Formula  Method  Remark  Electron barrier [eV]
IrSi(011) contact to TiO₂(100) [P4₂/mnm]  ML-r2SCAN+rVV10 with HSE06 band edges  this method failed a lab check  0.44
I41/amd YSi2(001) on Pnma SrHfO3(010)  ML-r2SCAN+rVV10 with HSE06 band edges  this method failed a lab check  2.04
NbIr(110) contact to GeS(100)  ML-r2SCAN+rVV10 with HSE06 band edges  this method failed a lab check  0.66
P42/mnm RuO2(100) on I41/a HfGeO4(112)  ML-r2SCAN+rVV10 with HSE06 band edges  this method failed a lab check  3.66
HfC(100) contact to cubic ZnS(110)  ML-r2SCAN+rVV10 with HSE06 band edges  this method failed a lab check  1.68
K(100) contact to tetragonal ZrO₂(101)  ML-r2SCAN+rVV10 with HSE06 band edges  this method failed a lab check  0.37
Fm-3m Ca(111) on P-3m1 CaMg2Sb2(0001)  ML-r2SCAN+rVV10 with HSE06 band edges  this method failed a lab check  0.27
R-3m B13C2(01-15) on F-43m SiC(110)  ML-r2SCAN+rVV10 with HSE06 band edges  this method failed a lab check  0.65